Estimates for ideal, clean interfaces

Crystal & Method & Remark & Result \\
\hline
Ce (001)–CaSnO3 (001) interface & surrogate r²SCAN+rVV10 & this method failed a lab check: a work of adhesion's change between two substrates & reversible work per unit area to separate the interface into two free surfaces 3.62 J m⁻² \\
tetragonal TiH2 (101) deposited on trigonal CaCd2P2 (10-11) & surrogate r²SCAN+rVV10 & this method failed a lab check: work of separation & work per unit area to separate the interface into two free surfaces 0.86 J m⁻² \\
tetragonal TaO2 (100) deposited on orthorhombic IrGe (011) & surrogate r²SCAN+rVV10 & - & work per unit area to separate the interface into two free surfaces 0.76 J m⁻² \\
orthorhombic V3B4 (001) deposited on tetragonal RbAgO (110) & surrogate r²SCAN+rVV10 & this method failed a lab check: work of separation & work per unit area to separate the interface into two free surfaces 2.38 J m⁻² \\
C2/m Ni3Sn4(001) on P63/mmc Re(10-11) & surrogate r²SCAN+rVV10 & - & work per unit area to separate the interface into two free surfaces 3.6 J m⁻² \\
cubic ZrC (100) deposited on monoclinic TaSb2 (20-1) & surrogate r²SCAN+rVV10 & - & work per unit area to separate the interface into two free surfaces 1.05 J m⁻² \\
R-3m KSmS2(0001) on I41/a CaZnF4(112) & surrogate r²SCAN+rVV10 & - & work per unit area to separate the interface into two free surfaces 0.31 J m⁻² \\
fcc Au (110) deposited on tetragonal CuAl2 (110) & surrogate r²SCAN+rVV10 & - & work per unit area to separate the interface into two free surfaces 2.89 J m⁻² \\
Pm-3m ScAl3(110) on Ima2 Sr2In2O5(100) & surrogate r²SCAN+rVV10 & this method failed a lab check: work of separation & work per unit area to separate the interface into two free surfaces 3.49 J m⁻² \\
hexagonal La (0001) deposited on orthorhombic YF3 (010) & surrogate r²SCAN+rVV10 & this method failed a lab check: work of separation & work per unit area to separate the interface into two free surfaces 0.77 J m⁻² \\
Pnma BaI2(001) on Fm-3m BaF2(111) & surrogate r²SCAN+rVV10 & - & work per unit area to separate the interface into two free surfaces 0.35 J m⁻² \\
cubic MgAl2O4 (100) deposited on cubic Na2Se (111) & surrogate r²SCAN+rVV10 & - & work per unit area to separate the interface into two free surfaces 1.09 J m⁻² \\
Fd-3m ZrMo2(111) on I-42m V3S(110) & surrogate r²SCAN+rVV10 & - & work per unit area to separate the interface into two free surfaces 4.14 J m⁻² \\
orthorhombic P (010) deposited on cubic Ar (111) & surrogate r²SCAN+rVV10 & - & work per unit area to separate the interface into two free surfaces 0.15 J m⁻² \\
face-centered cubic Ag (111) deposited on cubic CoSi2 (110) & surrogate r²SCAN+rVV10 & - & work per unit area to separate the interface into two free surfaces 2.34 J m⁻² \\
cubic Fe (100) deposited on cubic NbO (100) & surrogate r²SCAN+rVV10 & - & work per unit area to separate the interface into two free surfaces 5.47 J m⁻² \\